Properties predicted by machine learning for possibly hypothetical materials

Formula, Theory, Remark, n-type Schottky barrier height [eV]
Hf5Si3/Si(110) contact, ML-r2SCAN with HSE06 band edges, this method failed a lab check, 0.38
Zr2Ga/BAs(001) contact, ML-r2SCAN with HSE06 band edges, this method failed a lab check, 1.06
ZrN/AlGaN2(0001) contact, ML-r2SCAN with HSE06 band edges, this method failed a lab check, 1.83
TaPt2 on β-Ga2O3(-201), ML-r2SCAN with HSE06 band edges, this method failed a lab check, 0.11